| Compound | Symmetry | Case | Functional | Remark | Result |
|---|---|---|---|---|---|
| ZrNi2Ga/CdTe(001) Schottky junction | - | - | ML-r2SCAN meta-GGA | - | specific interfacial energy 0.30 J m⁻² |
| Zn35Pb5Se32S7O(12-1) surface | P-1 | - | ML-r2SCAN+rVV10 | - | VBM depth below vacuum 5.73 eV |
| Sc2Mn4GaCo2B14 | R-3m | - | ML-r2SCAN meta-GGA | - | bulk elastic modulus 210 GPa |
| RbIBr2 | R-3m | - | ML-r2SCAN+rVV10 | - | hole effective mass 2.11 m_0 |
| MnSZn(103) surface | Pmmn | - | ML-r2SCAN+rVV10 | - | specific surface energy 0.66 J m⁻² |
| amorphous Sc0.9In0.1O1.5 on monolayer WSe2 | - | - | ML-r2SCAN with hybrid band edges | a learned potential made the glass; this method failed a lab check | conduction band discontinuity ΔE_c (positive if higher in Sc0.9In0.1O1.5) 1.74 eV |
| Li2Rh2US6 | C2/m | (201) surface, from the bulk band edges | ML-r2SCAN+rVV10 | - | VBM depth below vacuum 5.11 eV |
| 46.9TeO2·38.9MgO·14.3Y2O3 glass | - | - | ML-r2SCAN meta-GGA | a learned potential made the glass | predicted electronic gap counting tail states 3.02 eV |
| Ca6EuNbRu2O15 | P6_3/mmc | at 300 K | ML-r2SCAN meta-GGA | - | monoisotopic lattice thermal conductivity 2.34 W/m-K |
| 70.9HfO2·14.3La2O3·14.9SiO2 glass | - | - | ML-r2SCAN with HSE06's shift | a learned potential made the glass; this method failed a lab check | predicted Tauc bandgap E_g 5.65 eV |
| As20Sb44Te36 glass | - | - | ML-r2SCAN with HSE06's shift | a learned potential made the glass; this method failed a lab check | predicted Tauc bandgap E_g 0.44 eV |
| Pb(111) on Sn-ended Zr2SnC(0001) (211 MAX structure) | - | - | ML-r2SCAN+rVV10 | this method failed a lab check | work of separation W_sep 1.26 J m⁻² |
| 35.2Al2O3·19.7Y2O3·36.1SiO2·9B2O3 glass | - | - | ML-r2SCAN meta-GGA | a learned potential made the glass | static k value 9.0 |
| C17PN18 | P3m1 | - | ML-DD-RSH-CAM | - | predicted band gap E_g 2.47 eV |
| GaSb/Hg0.5Zn0.5Se0.3125Te0.6875 heterostructure, coherently strained to (001)-oriented InAs | - | - | ML-HSE06 + SOC | this method failed a lab check | conduction band discontinuity ΔE_c (positive if higher in Hg0.5Zn0.5Se0.3125Te0.6875) -0.53 eV |
| HfTiZrO6 | P42nm | - | ML-r2SCAN meta-GGA | - | hole effective mass 1.83 m_0 |
| Rh3Ta gate on a-SiO2 | - | - | ML-r2SCAN meta-GGA | a learned potential made the glass; this method failed a lab check | EWF 4.40 eV |
| R-3m RbLaO2(10-14)/I-42d CuGaS2(110) stack | - | - | ML-r2SCAN+rVV10 with HSE06 band edges | - | valence band discontinuity ΔE_v (positive if higher in RbLaO2) -0.70 eV |
| Lu3LaO6 | Ia-3 | temperature: 300 | ML-r2SCAN meta-GGA | - | κ_L (avg., isotopically pure, 300 K, r2SCAN-BTE) 7.6 W/m-K |
| Ce2IrGe3(012) surface | Fmmm | - | ML-r2SCAN meta-GGA | - | E_vac − E_F 3.62 eV |
| Fm-3m YN(100)/I4/mmm TiAl3(001) junction | - | - | ML-r2SCAN+rVV10 | this method failed a lab check | work of separation W_sep 1.90 J m⁻² |
| orthorhombic perovskite-structured LaGaO3(010)–Co(0001) interface | - | - | ML-r2SCAN+rVV10 with HSE06 band edges | - | electron Schottky barrier 2.69 eV |
| 50SnO2·50ZrO2 glass | - | - | ML-r2SCAN meta-GGA | a learned potential made the glass | static k value 18.0 |
| amorphous Ga56Ni25Zn19 oxide | - | - | ML-r2SCAN meta-GGA | a learned potential made the glass | static k value 11.9 |
| P2_1/m V2O5(001)/R-3m LiCoO2(0001) stack | - | - | ML-r2SCAN+rVV10 with HSE06 band edges | - | valence band discontinuity ΔE_v (positive if higher in V2O5) -0.89 eV |
| RbTlIn2TeSe3 | P4/mbm | - | ML-r2SCAN+rVV10 | - | κ_L (avg., isotopically pure, 300 K, r2SCAN-BTE) 0.55 W/m-K |
| LaBi3Ge3Te9O3 | R3c | temperature: 300 | ML-r2SCAN meta-GGA | - | κ_L (avg., isotopically pure, 300 K, r2SCAN-BTE) 0.59 W/m-K |
| Si0.79Sr0.15B0.06O0.576N0.829 glass | - | - | ML-r2SCAN with HSE06's shift | a learned potential made the glass; this method failed a lab check | predicted Tauc bandgap E_g 4.82 eV |
| full-Heusler YPd2Sn | - | neutral Pd monovacancy, Pd-rich | ML-r2SCAN meta-GGA | - | defect formation energy 0.66 eV |
| Rb2IrF6 | P-3m1 | - | ML-r2SCAN meta-GGA | - | modulus of rigidity (G) 13.8 GPa |
| CuAuAl2Te4 | Pmn2_1 | at 300 K | ML-r2SCAN meta-GGA | - | monoisotopic lattice thermal conductivity 1.29 W/m-K |
| P-3m1 CaMg2Sb2(0001) on I-4 Cu2ZnSnS4(100) | - | - | ML-r2SCAN+rVV10 | this method failed a lab check | work of separation W_sep 0.72 J m⁻² |